Predictions of a model fitted to DFT (not calculations):

ML-r2SCAN with HSE06 band edges run on Co2Ge3Te3 (space group R-3, no. 148), iodine at the tellurium position (remark: further charges may be stable) finished: transition level ε(+1/0) measured from the VBM = 1.01 eV
ML-DD-RSH-CAM run on ZnCd4S5 (space group R3m, no. 160), antisite sulfur on the zinc sublattice (remark: further charges may be stable) finished: transition level ε(+1/0) measured from the VBM = 0.98 eV
ML-r2SCAN with HSE06 band edges run on AlNbO4 (space group C2/m), interstitial H (remark: further charges may be stable) finished: transition level ε(+1/0) measured from the VBM = 4.07 eV
ML-r2SCAN+rVV10 with HSE06 band edges run on BeCd3Te4 (space group I-42m, no. 121), lithium at the beryllium position (remark: further charges may be stable) finished: transition level ε(+1/0) measured from the VBM = 0.01 eV
ML-r2SCAN+rVV10 with HSE06 band edges run on SnCa2S4 (space group I-42d, no. 122), samarium at the calcium position (remark: further charges may be stable; 4f levels left out) finished: transition level ε(+1/0) measured from the VBM = 2.63 eV
ML-DD-RSH-CAM run on PdZnF6 (space group R-3, no. 148), fluorine vacancy (remark: further charges may be stable) finished: transition level ε(+1/0) measured from the VBM = 2.93 eV
ML-r2SCAN with HSE06 band edges run on Mg2Be4Zn3Se9 (space group Fdd2), Zn on Se's site (remark: further charges may be stable) finished: transition level ε(+1/0) measured from the VBM = 1.97 eV
ML-r2SCAN+rVV10 with HSE06 band edges run on RbH (space group Fm-3m), Sr on Rb's site (remark: further charges may be stable) finished: transition level ε(+1/0) measured from the VBM = 3.83 eV
ML-r2SCAN with HSE06 band edges run on Nb2Ca4O9 (space group P21/c, no. 14), bromine at the oxygen position (remark: further charges may be stable) finished: transition level ε(+1/0) measured from the VBM = 4.29 eV
ML-HSE06 run on zinc blende MgS, nitrogen at the sulfur position (remark: further charges may be stable) finished: transition level ε(+1/0) measured from the VBM = 0.83 eV
ML-HSE06 run on SbI3 (space group R-3), Y on Sb's site (remark: further charges may be stable) finished: transition level ε(+1/0) measured from the VBM = 0.10 eV
ML-r2SCAN with HSE06 band edges run on BaMgS2O8 (space group R-3, no. 148), oxygen interstitial (remark: further charges may be stable) finished: transition level ε(+1/0) measured from the VBM = 1.49 eV